Rough figures, taken from calculations and perturbed at random

With approximate HSE06, we obtain for vanadium on the Si site next to the C self-interstitial in 4H-CSi a binding energy of the complex for vanadium_Si⁰ + C_i⁰ ⇌ (vanadium_Si-C_i)⁰ (energy cost of separating the pair) of 2.21 eV.

With approximate HSE06, we obtain for O on P's site next to Se on P's site in zinc-blende InP in F-43m (remark: the host may rearrange around O_P–Se_P(0)) a binding energy of the complex for n-type limit, EF = Ec (energy cost of separating the pair) of 0.28 eV.

Calculations on a Sn–Zr defect pair (Sn_Si–Zr_Si) in α-quartz O2Si in P3_221 with approximate HSE06 yield a binding energy of the complex for p-type limit, EF = Ev (energy cost of separating the pair) of 0.22 eV.

Calculations on a Lu–Mg defect pair (Lu_Hf–Mg_Hf) in monoclinic HfO2 in P2_1/c with approximate HSE06 yield a binding energy of the complex for n-type limit, EF = Ec (energy cost of separating the pair) of -0.17 eV.

Calculations on an Al–vacancy defect pair (Al_Ga–V_Ga) in GaN with approximate HSE06 yield a binding energy of the complex for Al_Ga⁰ + V_Ga⁻² ⇌ (Al_Ga-V_Ga)⁻² (energy cost of separating the pair) of 0.3 eV.

With approximate HSE06, we obtain for a Mg–vacancy defect pair (Mg_Ti–V_O) in tetragonal O3SrTi in I4/mcm (remark: sensitive to the host's soft mode; the perfect host can distort, which the reference lacks; the host may rearrange around Mg_Ti(0)) a binding energy of the complex for neutral pair from neutral constituents (energy cost of separating the pair) of 6 eV.

Calculations on a Li–Na defect pair (Li_Mg–Na_Mg) in MgO with approximate HSE06 yield a binding energy of the complex for Li_Mg⁰ + Na_Mg⁰ ⇌ (Li_Mg-Na_Mg)⁰ (energy cost of separating the pair) of 0.58 eV.

Calculations on an Al–H defect pair (Al_Zr–H_i) in HfO4Zr in Pc (ordered arrangement of the alloy atoms) with approximate HSE06 yield a binding energy of the complex for n-type limit, EF = Ec (energy cost of separating the pair) of -0.04 eV.

With approximate HSE06, we obtain for Ta on Zr's site next to interstitial H in monoclinic ZrO2 in P21/c a binding energy of the complex for Ta_Zr⁰ + H_i⁻¹ ⇌ (Ta_Zr-H_i)⁻¹ (energy cost of separating the pair) of 0.3 eV.

With approximate HSE06, we obtain for a Na–vacancy defect pair (Na_Zn–V_Zn) in OZn (remark: a level of Na_Zn may be missing) a binding energy of the complex for Na_Zn⁻¹ + V_Zn⁻¹ ⇌ (Na_Zn-V_Zn)⁻² (energy cost of separating the pair) of 0.03 eV.

With approximate HSE06, we obtain for Zr on Ga's site next to interstitial O in β-Ga2O3 in C2/m a binding energy of the complex for Zr_Ga⁺¹ + O_i⁻² ⇌ (Zr_Ga-O_i)⁻¹ (energy cost of separating the pair) of 1.95 eV.

Calculations on a Si–H defect pair (Si_C–H_i) in C in Fd-3m with approximate HSE06 (remark: Si_C–H_i(0) is lower with its parts further apart) yield a binding energy of the complex for Si_C⁰ + H_i⁰ ⇌ (Si_C-H_i)⁰ (energy cost of separating the pair) of -0.41 eV.

With approximate HSE06, we obtain for a F–F defect pair (F_S–F_S) in 2H-MoS2 a binding energy of the complex for F_S⁰ + F_S⁺¹ ⇌ (F_S-F_S)⁺¹ (energy cost of separating the pair) of 0.25 eV.

With approximate HSE06, we obtain for an Y–Y defect pair (Y_Al–Y_Al) in corundum (Al2O3) a binding energy of the complex for Y_Al⁺¹ + Y_Al⁺¹ ⇌ (Y_Al-Y_Al)⁺² (energy cost of separating the pair) of 0.18 eV.

Calculations on Ga on Sn's site next to N on O's site in rutile SnO2 in P42/mnm with approximate HSE06 (remark: Ga_Sn–N_O(+4) may not be converged; N_O(+4) may not be converged; the host may rearrange around N_O(+4)) yield a binding energy of the complex for Ga_Sn⁰ + N_O⁺⁴ ⇌ (Ga_Sn-N_O)⁺⁴ (energy cost of separating the pair) of 4.4 eV.

With approximate HSE06, we obtain for a Na–Y defect pair (Na_Sn–Y_Sn) in α-OSn in P4/nmm a binding energy of the complex for EF = Ev + Eg/2 (energy cost of separating the pair) of 0.55 eV.

Calculations on a Zr–O defect pair (Zr_In–O_i) in bixbyite In2O3 with approximate HSE06 yield a binding energy of the complex for Zr_In⁺¹ + O_i⁻² ⇌ (Zr_In-O_i)⁻¹ (energy cost of separating the pair) of 1.11 eV.

With approximate HSE06, we obtain for a Be–vacancy defect pair (Be_B–V_As) in c-AsB (remark: Be_B–v_As(-1) can rearrange into a lower defect; Be_B–v_As can rearrange into a lower defect; v_As(-1) can rearrange into a lower defect) a binding energy of the complex for n-type limit, EF = Ec (energy cost of separating the pair) of 0.62 eV.

With approximate HSE06, we obtain for an O–Si defect pair (O_P–Si_Ga) in GaP a binding energy of the complex for O_P⁻¹ + Si_Ga⁺¹ ⇌ (O_P-Si_Ga)⁰ (energy cost of separating the pair) of 1.14 eV.

With approximate HSE06, we obtain for a vacancy of B next to a vacancy of N in BN in F-43m (remark: v_N can rearrange into a lower defect) a binding energy of the complex for V_B⁰ + V_N⁺² ⇌ (V_B-V_N)⁺² (energy cost of separating the pair) of 3.22 eV.

With approximate HSE06, we obtain for a B–P defect pair (B_Si–P_Si) in N2OSi2 in Cmc2_1 a binding energy of the complex for neutral pair from neutral constituents (energy cost of separating the pair) of 4.87 eV.

With approximate HSE06, we obtain for a Zr–O defect pair (Zr_La–O_i) in hexagonal La2O3 a binding energy of the complex for Zr_La⁺¹ + O_i⁰ ⇌ (Zr_La-O_i)⁺¹ (energy cost of separating the pair) of 0.59 eV.

Calculations on a Nb–vacancy defect pair (Nb_W–V_W) in 2H-S2W with approximate HSE06 yield a binding energy of the complex for Nb_W⁻¹ + V_W⁰ ⇌ (Nb_W-V_W)⁻¹ (energy cost of separating the pair) of 0.13 eV.

Calculations on a vacancy–H defect pair (V_Si–H_i) in O4SiZr in I4_1/amd with approximate HSE06 (remark: the host may rearrange around v_Si–H_i(0); the host may rearrange around v_Si(-1); v_Si can rearrange into a lower defect) yield a binding energy of the complex for V_Si⁻¹ + H_i⁺¹ ⇌ (V_Si-H_i)⁰ (energy cost of separating the pair) of 2.15 eV.